Surrogate-model predictions

According to surrogate r2SCAN+rVV10, Pm-3m Pd3Sn(110) on Pnma SrZnO2(100) (remark: this method failed a lab check: work of separation) has a work of separation of 1.01 J/m².

According to surrogate r2SCAN+rVV10, Fm-3m KI(100) on P-3m1 La2O2Se(0001) has a work of separation of 0.28 J/m².

At the surrogate r2SCAN+rVV10 level, a tetragonal SrHCl(001)/chalcopyrite CuInTe2(001) junction shows a work of separation of 0.15 J/m².

At the surrogate r2SCAN+rVV10 level, a tetragonal V3B2(110)/cubic ZrRh3(100) junction shows a work of separation of 5.64 J/m².

At the surrogate r2SCAN+rVV10 level, a cubic YIr2(111)/face-centered cubic Pt(110) junction shows a work of separation of 4.87 J/m².

At the surrogate r2SCAN+rVV10 level, a defect chalcopyrite ZnIn2Se4(001)/tetragonal Pb2ZrTiO6(110) [perovskite (100)] junction shows a work of separation of 1 J/m².

According to surrogate r2SCAN+rVV10, a film of CuPd(110) on Y2SiO5(001) (remark: this method failed a lab check: a work of adhesion's change between two substrates) has a work of separation of 1.06 J/m².

According to surrogate r2SCAN+rVV10, a tetragonal Mn2Au(103)/bct In(101) junction has a work of separation of 1.89 J/m².

At the surrogate r2SCAN+rVV10 level, a film of Fe(110) on Ti-terminated Ti2SnC(0001) (remark: this method has passed no lab check, and failed one on pairs that react) shows a work of separation of 4.64 J/m².

At the surrogate r2SCAN+rVV10 level, a hexagonal Ru(0001)/monoclinic Al2Ge2O7(110) junction (remark: this method failed a lab check: work of separation) shows a work of separation of 1.16 J/m².

According to surrogate r2SCAN+rVV10, an orthorhombic SrCaGe(001)/tetragonal CdAs2(100) junction has a work of separation of 1.8 J/m².

At the surrogate r2SCAN+rVV10 level, a hexagonal YCu5(10-10)/cubic RbF(100) junction (remark: this method failed a lab check: work of separation) shows a work of separation of 0.67 J/m².

According to surrogate r2SCAN+rVV10, a tetragonal Nb4O5(100)/orthorhombic BaZnF4(010) junction (remark: this method failed a lab check: work of separation) has a work of separation of 1.03 J/m².

According to surrogate r2SCAN+rVV10, a cubic MgAg(110)/tetragonal MgF2(110) junction (remark: this method failed a lab check: work of separation) has a work of separation of 0.64 J/m².

According to surrogate r2SCAN+rVV10, a tetragonal Zr3Te(100)/cubic CdF2(110) junction (remark: this method failed a lab check: work of separation) has a work of separation of 2.48 J/m².

At the surrogate r2SCAN+rVV10 level, a cubic Ir(111)/B1 LaBi(100) junction shows a work of separation of 2.64 J/m².

According to surrogate r2SCAN+rVV10, a film of Ba(110) on Mo5Si3(101) (remark: this method has passed no lab check, and failed one on pairs that react) has a work of separation of 2.1 J/m².

According to surrogate r2SCAN+rVV10, an orthorhombic HfTe5(010)/hexagonal YSi2(11-20) junction has a work of separation of 0.45 J/m².

According to surrogate r2SCAN+rVV10, a film of Pd(001) on Bi2O3(−101) (remark: this method failed a lab check: a work of adhesion's change between two substrates) has a work of separation of 1.24 J/m².

At the surrogate r2SCAN+rVV10 level, a cubic AuZn(110)/orthorhombic NiSi(001) junction shows a work of separation of 2.56 J/m².

According to surrogate r2SCAN+rVV10, I4/mcm Nb5Ge3(110) on Pnma Ca2Ge(001) (remark: this method failed a lab check: work of separation) has a work of separation of 1.82 J/m².

At the surrogate r2SCAN+rVV10 level, Pm-3n V3Ge(110) on P63/mcm Hf5Si3(10-10) shows a work of separation of 4.65 J/m².

According to surrogate r2SCAN+rVV10, a film of Ba(110) on Na2O(111) (remark: this method failed a lab check: a work of adhesion's change between two substrates) has a work of separation of 0.42 J/m².

At the surrogate r2SCAN+rVV10 level, an orthorhombic Sr3Sn2O7(100)/tetragonal SrS2(112) junction shows a work of separation of 0.76 J/m².